Estimates, from a fitted model

For each compound: ML-estimated mean atomic volume [Å^3]; ML-estimated formation enthalpy [eV/atom]; ML-estimated bulk modulus K [gigapascals]; ML-estimated Debye temperature [kelvins]; ML-estimated elastic modulus [GPa]
Sr2YBiO6 14.77 -2.72 128 410 160
Hg2O6Zn 13.60 -0.41 84 250 68
Na2Mn3CoO8 11.23 -1.90 91 450 110
CeAl4V 18.35 -0.42 98 410 150
TeH4C2I1.8Br1.2 21.0 0.00 9.4 140 12
Ca3Y2Ag 34.2 -0.14 31.0 220 37
O5PSnV 12.78 -2.29 64 390 100
Fe2PBrO4 14.23 -1.90 69 370 80
Ba14Zn4Cu2N7 28.7 -0.51 33.0 180 41
Sb2PdO4 15.94 -1.28 40.3 220 43
P4S3Br2 26.3 -0.30 11.4 180 20
RbP2HO6 14.05 -2.28 27.9 330 40
NdGaSe3 (Cmcm, orthorhombic) 24.6 -1.48 62 240 70
Cr7Ni2Te2 14.51 -0.09 102 310 120
SmErSe3 25.4 -2.11 69 230 79
Cs2TeH6SeO10 14.12 -1.26 23.5 230 28